compound & symmetry & system & functional & remark & result \\
\hline
K2BaU2O7 & I4/mmm & - & ML-DFT-r2SCAN & - & splitting between the lowest CB and the next like-spin CB 0.00 eV \\
NaBiF6 & R-3 & (0001) face, from the bulk band edges & ML-DFT-r2SCAN & - & E_vac − E_CBM 7.04 eV \\
zinc sulfide (110)/dirhodium phosphide interface & - & - & ML-r²SCAN with HSE06 band edges & this method failed a lab check & p-SBH 1.84 eV \\
BaLa4P3 & Cmcm & - & ML-DFT-r2SCAN & - & ratio of absorption cross-section to particle volume for a small sphere suspended in water at wavelengths of 400 to 700 nm 13.8 μm²/μm³ \\
C6H12ClCuFO5 & Cc & - & ML-r²SCAN+rVV10 shifted to the HSE06 gap & - & long-wavelength refractive index 1.564 \\
NiAs & P6_3/mmc & - & ML-DFT-r2SCAN & - & reflectance at a wavelength of 550 nm 61.9 % \\
Y2MgSe4 & C2/m & - & ML-r²SCAN+rVV10 & - & mean atomic volume 25.9 Å³ per atom \\
YPdZn2 & Cmcm & - & ML-DFT-r2SCAN & - & ε2 at 5 eV excluding the intraband (Drude) term 5.77 \\
Zr3Nb3Si4Ge4Rh8 & P-3m1 & - & ML-DFT-r2SCAN & - & average speed of sound 3.64 km/s \\
BaBi2Te4 & Cmcm & - & ML-r²SCAN+rVV10 & - & energy separation between the two highest valence bands 0.032 eV \\
ordered In0.75Al0.25P & P-43m & phosphorus self-interstitial (P_i), in the growth limit that most favours this defect & ML-r²SCAN with HSE06 band edges & further charges may be stable & formation energy at the VBM for charge state -1 4.33 eV \\
Tl3TcF7 & Cm & - & ML-DFT-r2SCAN & - & IIR of the strongest band 677 km/mol \\